These calculated values have been blurred a little, so none is exact

We ran approximate r2SCAN on Al diffusing interstitially in ordered zinc-blende GaInAs2 (No. 115) (+3 charge state) and found that its 2D migration barrier in the (0 0 1) plane is 1.37 eV. When W migration by the interstitial mechanism in LiTaO3 (R3c) (rhombohedral, charge +6) is calculated with approximate HSE06 (remark: In r2SCAN a form with the displaced host atom further from the guest, or the host further rearranged, lies up to 0.2 eV below the lowest compact form; In r2SCAN the search met a form with two or more host atoms on other elements' sites, 3.4 eV under the path's top; The lowest form's or the saddle's largest moves, in the smaller cell and then in HSE06, add up to over 0.8 Å, so HSE06's value is less sure), the migration barrier for 3D diffusion is 4.41 eV. We ran approximate HSE06 on Al on Ge's site next to Al on Ge's site in alpha-quartz GeO2 (P3121) and found that its trap level Et − Ev (2-/1-) is 3.03 eV. When a F interstitial defect next to C substituting for Si in zinc-blende SiGe (long-range-ordered alloy) is calculated with approximate HSE06 (remark: C_Si–F_i(-1) can rearrange into a lower defect; C_Si(0) can rearrange into a lower defect; F_i can rearrange into a lower defect), the E_bind ((C(Si)–F(i))′ formed from C(Si)^{×} + F(i)′, energy cost of separating the pair) is -0.79 eV. We ran approximate HSE06 on a missing O atom in monoclinic zirconium(IV) oxide and found that its trap depth Ec − Et (1+/2+) is 1.83 eV. We ran approximate HSE06 on F substituting for O next to C substituting for O in hafnium zirconate (No. 7) (long-range-ordered alloy) (remark: the host may rearrange around C_O–F_O(+5); the host may rearrange around C_O(+4)) and found that its E_bind (EF = Ev + Eg/2, energy cost of separating the pair) is -0.18 eV. When Ta on Hf's site next to interstitial H in monoclinic HfO2 (P21/c) is calculated with approximate HSE06, the trap level Et − Ev (0/2+) is 3.28 eV. When Mg migration by the interstitial mechanism in AlAs (F-43m) (zinc-blende, charge +2) is calculated with approximate r2SCAN, the migration barrier for 3D diffusion is 1.01 eV. When N substituting for O next to B substituting for Mg in magnesium monoxide is calculated with approximate HSE06 (remark: B_Mg–N_O(+4) has rearranged away from the named sites; B_Mg–N_O(+4) may not be converged), the trap level Et − Ev (0/4+) is 0.86 eV. We ran approximate HSE06 on a missing N atom in aluminium nitride (remark: at or just beyond a band edge in HSE06) and found that its trap level Et − Ev (3-/2-) is 5.89 eV. We ran approximate HSE06 on N on O's site next to interstitial Li in wurtzite ZnO (P63mc) and found that its E_bind (n-type limit, EF = Ec, energy cost of separating the pair) is 1.44 eV. We ran approximate HSE06 on substitutional N next to substitutional Ga in germanium and found that its trap level Et − Ev (2-/1-) is 0.72 eV. We ran approximate r2SCAN on vacancy-assisted diffusion of substitutional In on Ta sites in WC-type tantalum(III) nitride (No. 187) and found that its 2D migration barrier in the (0 0 1) plane is 4.26 eV. When an O interstitial defect next to a missing Si atom in β-trisilicon tetranitride is calculated with approximate HSE06 (remark: v_Si–O_i(-4) may not be converged; v_Si–O_i can rearrange into a lower defect), the trap level Et − Ev (4-/3-) is 3.03 eV. We ran approximate r2SCAN on W diffusing interstitially in bixbyite scandium sesquioxide (No. 206) (+6 charge state) (remark: r2SCAN's barrier changed by -1.05 eV from the smaller supercell to the larger, so it may not be converged in the cell's size; In r2SCAN a form with the displaced host atom further from the guest, or the host further rearranged, lies up to 1.3 eV below the lowest compact form) and found that its migration barrier for 3D diffusion is 2.34 eV. We ran approximate HSE06 on vanadium substituting for Si next to Ge substituting for Si in 4H-carborundum and found that its trap depth Ec − Et (1-/0) is 1.36 eV. We ran approximate HSE06 on Fe on Ga's site next to Zn on Ga's site in wurtzite GaN (P63mc) and found that its trap depth Ec − Et (1-/0) is 2.79 eV. We ran approximate HSE06 on Li on Ga's site next to interstitial H in beta-Ga2O3 (C2/m) (remark: the host may rearrange around Li_Ga–H_i(+2)) and found that its trap level Et − Ev (1+/2+) is 0.37 eV. We ran approximate HSE06 on a H interstitial defect next to Si substituting for B in boron nitride (No. 216) and found that its E_bind (neutral defects, energy cost of separating the pair) is 4.09 eV. When substitutional Sb next to substitutional Pt in elemental silicon is calculated with approximate HSE06 (remark: at or just beyond a band edge in HSE06), the trap level Et − Ev (1+/2+) is 0.03 eV. When a Cu interstitial defect next to B substituting for Si in quartz (silicon(IV) oxide) (No. 154) is calculated with approximate HSE06, the E_bind ((B(Si)–Cu(i))^{•} formed from B(Si)^{×} + Cu(i)^{•}, energy cost of separating the pair) is 2.45 eV. When a H interstitial defect next to substitutional Sn in carbon (No. 227) is calculated with approximate HSE06, the trap level Et − Ev (0/1+) is 2.97 eV. We ran approximate HSE06 on a missing W atom next to a missing W atom in 2H-tungsten(IV) selenide (remark: v_W–v_W(-3) may not be converged) and found that its E_bind ((v(W)–v(W))′′′ formed from v(W)′′ + v(W)′, energy cost of separating the pair) is 1.49 eV. We ran approximate HSE06 on N substituting for O next to La substituting for Hf in zircon-type hafnium(IV) silicate (remark: the host may rearrange around La_Hf–N_O(+3)) and found that its E_bind ((La(Hf)–N(O))^{•••} formed from La(Hf)′ + N(O)^{••••}, energy cost of separating the pair) is 2.01 eV.